# A fitted model's guesses for known or invented materials (not first-principles results)

When the Fe₃C(110)/MgTe(101̄0) interface is calculated with ML-r2SCAN+rVV10 with HSE06 band edges (remark: this method failed a lab check), the Schottky barrier height for electrons is 1.64 eV.